Q: What does ML-r²SCAN+rVV10 give for Ac3IrSr (Cc)?
A: The resistivity times mean free path along worst axis is 54 ×10⁻¹⁶ Ω m².

Task: estimate the ML-r²SCAN+U result for GaMnO4Rh (Cmcm).
Answer: predicted least direct gap slope with log volume 0.04 eV

Q: What does ML-r²SCAN give for NSiY3 (Cmcm)?
A: The elastic constant (C12) is 60 GPa.

Q: What does ML-r²SCAN shifted to the HSE06 gap give for Ag2Cl6CoTl (P1)?
A: The birefringence at long wavelengths is 0.32.